Values estimated by a neural network for real and hypothetical materials (not first-principles results):

| compound | symmetry | method | electron effective mass m* [m_e] |
|---|---|---|---|
| cubic Cs2KYI6 | Fm-3m, cubic | ML-r2SCAN+rVV10 | 1.53 |
| Y3V3InAsO16 | I41/amd | ML-r2SCAN | 2.21 |